Surrogate-model predictions

estimated HSE06 predicts that interstitial Li next to an extra, interstitial Mn atom in wurtzite ZnO has a binding energy of the pair in charge state +4 of -1.13 eV.
ML-predicted HSE06 predicts that the Ca_Hf-Cr_i pair in monoclinic HfO2 has a fixed-charge binding energy (q = +2) of 2.61 eV.